Estimates, from a fitted model

For each compound: ML-estimated volume per atom [Å³]; ML-estimated polycrystalline bulk modulus [GPa]
Eu$_3$Sb$_4$Pt$_3$, 24 79
Na$_{1.98}$Ag$_{0.02}$MgInF$_7$, 13.1 57
Ho-Sn-Ni compound HoSn₆Ni₆, 17.2 120
Ir$_2$S$_4$O$_{11}$, 14.2 31
K$_2$ZrAl$_4$Mo$_3$O$_{18}$, 15.0 60
Cs$_2$CoSi$_{12}$H$_{14}$O$_8$F$_2$, 15.2 21
YSb$_{22}$, 30 44
ZnGeH$_{12}$O$_6$F$_6$, 9.0 25
ErSb$_2$, 26 62
Y$_3$P$_8$S$_{10}$, 22 38
Na$_3$Ga$_5$As$_6$O$_{24}$, 12.7 63
TaCu$_9$Ge$_4$, 13.2 140
TmGaZn$_2$O$_5$, 11.9 150
Lu$_2$MnNiSe$_6$ (P2$_1$/c), 21 61
RbBe4Bi3O9, 14.1 59
CdPH$_4$NO$_4$, 9.9 39